Properties predicted by machine learning for materials that may not exist (not simulated directly)

Be2Nb2O7 (space group C2/m), (010) face by ML-r²SCAN -> ionization energy 7.55 eV
Be3ScN3 (space group P6_3/mmc), one scandium and one nitrogen atom with their lattice sites swapped, charge: 0 by ML-r²SCAN -> site-exchange energy for two neighboring atoms 11.91 eV
Ba4CaSi2As6 (space group Cc), (101) face by ML-r²SCAN -> E_surf 0.55 J/m^2
RbFe(HSbO3)2 (space group P2_1) by ML-r²SCAN+U and HSE06 -> static relative permittivity 10.8
BaGdFe2O5 (space group Pmma), (001) face, from the bulk band edges by ML-r²SCAN+U -> ionization energy 3.53 eV
Sc2InFe4BiO12 (space group P-1) by ML-r²SCAN+U -> enthalpy of formation -2.21 eV/atom
Na2Ir (space group Pnma), (001) surface by ML-r²SCAN -> electron work function 2.42 eV
1L-Bi2Se3/vanadium disulfide by ML-r²SCAN+rVV10 with HSE06 band edges (remark: this method failed a lab check) -> n-SBH 0.09 eV
silicon–a-Al0.8Y0.2O1.5 interface by ML-r²SCAN with hybrid band edges (remark: a learned potential made the glass; this method failed a lab check) -> conduction band offset ΔEc (positive if lower in the semiconductor) 1.62 eV
Li9Zn3Te4Pd9 (space group Pmma) by ML-r²SCAN -> free-carrier plasma frequency 3.34 eV
silica (110) (I-42d) on a tetragonal InGaP2 (112) [zincblende (110)] substrate by ML-r²SCAN+rVV10 (remark: this method failed a lab check) -> work of separation (WoS) 1.36 J/m^2
BaAg8As4 (space group I4/m) by ML-r²SCAN -> free-carrier plasma frequency 2.86 eV
Cs2Ca3S4 (space group Fmmm) by ML-HSE06 -> high-frequency dielectric constant 3.58
Rb2PbIn2 (space group I4/mmm) by ML-HSE06 -> estimated electronic band gap 0.12 eV
In0.125Al0.4375Ga0.4375As/ZnxCd1−xS (x = 0.6875) on GaAs(110) by ML-HSE06+SOC (remark: this method failed a lab check) -> valence band offset ΔEv (positive if lower in the second layer) 1.35 eV
1L-ZrSe3/aluminum (110) by ML-r²SCAN+rVV10 with HSE06 band edges (remark: this method failed a lab check) -> n-SBH 0.27 eV